Estimates for ideal, clean interfaces

Nb3Te(110) (Pm-3n)/MgTe(11-20) (P63mc)
functional: surrogate r2SCAN+rVV10
remark: this method failed a lab check: work of separation
W_sep: 1.78 J/m2

ZnGa2Se4(100) (I-4)/AlInP2(001) (P-4m2) [zincblende (100)]
functional: surrogate r2SCAN+rVV10
W_sep: 0.38 J/m2

YAg(111) (Pm-3m)/K3P(0001) (P63/mmc)
functional: surrogate r2SCAN+rVV10
remark: this method failed a lab check: work of separation
W_sep: 0.77 J/m2

NdAlO3(10-14) (R-3c)/NaBr(110) (Fm-3m)
functional: surrogate r2SCAN+rVV10
W_sep: 0.56 J/m2